Estimates, from a fitted model

# ML-estimated band gap [eV]; ML-estimated Debye temperature [K]; ML-estimated bulk modulus [GPa]
HfCu2Se3 1.01 202 48
As2Os0.97Ru0.03 0.86 420 170
Ca0.6Sn0.4Se 1.43 249 47
RbGaTe2 1.70 146 18
Rb3Cr2F9 4.03 317 36
Ag2PtO2 0.43 178 110
CsNbMoO6 3.27 297 57
InMnVO5 1.85 430 120
SrSi0.5Ge0.5F6 8.99 349 52
ZnSiAg2SeS3 2.88 243 63
RbSi2As3 (#15) 1.23 220 27
Rb2NaInI6 2.16 110 12
CsInSe2O6 4.59 243 32
Ti0.75Hf0.25O2 (#136) 3.22 635 200
CsEuO2 3.46 252 70
IBr0.94Cl0.06 1.63 105 8
Rb2Te5P6O26 4.39 330 43
NaZn4As2.96P0.04 0.98 239 45
K2NaLuI6 3.98 118 13
In0.3Ga0.7AgSe2 1.61 189 49
Nd5Tl2CuInS11 1.85 245 58
ReS0.8Te0.2Se 1.19 278 90
Sn0.94In0.06Te (#225) 0.23 197 38
MnSn2(SN)2 1.45 315 80
YIO 4.64 223 38
Ga1.03Sb0.97Se0.3 0.74 254 52
ZnMg2As2 (#164) 1.33 323 55
Ba0.6Ca0.4ZrO3 (#74) 5.09 526 150
Sm2Se0.75S0.25I2O11 4.22 283 62
AgAlCr4Se1.6S6.4 1.53 304 90
Na3ScCl6 (#163) 5.29 254 19
La0.3Ga1.7O3 4.55 480 160